Rough figures, taken from calculations and perturbed at random

monoclinic HfO2 (P21/c), O monovacancy as a nearest neighbour of N occupying one O site; approximate HSE06 (remark: the host may rearrange around N_O–v_O(+7); N_O–v_O(+7) may not be converged; N_O(+5) may not be converged); energy gain upon N_O(+5) + v_O(+2) → N_O–v_O(+7) -1.36 eV
3C-SiC, substitutional P on the Si site immediately neighbouring a vacancy left by a missing C atom; approximate HSE06; binding energy of the neutral pair 0.81 eV
silicon, Ge-on-Si substitution immediately neighbouring Pt at a site normally held by Si; approximate HSE06; binding energy (positive if they attract) (Fermi level at the conduction band's bottom) 0.06 eV
wurtzite GaN (P63mc), fluorine atom at an interstitial site beside oxygen on the nitrogen site; approximate HSE06 (remark: O_N–F_i(+2) can rearrange into a lower defect; F_i can rearrange into a lower defect); association energy for O_N(+1) + F_i(+1) → O_N–F_i(+2) -0.29 eV
Hf0.5Zr0.5O2 in hafnia's polar orthorhombic form, with Hf and Zr in alternate (001) planes, Sr at a Hf site next to Ti substituting for Hf; approximate HSE06 (remark: the host may rearrange around Sr_Hf–Ti_Hf(0)); binding energy (positive if they attract) (Sr_Hf(0) + Ti_Hf(0) → Sr_Hf–Ti_Hf(0)) 0.77 eV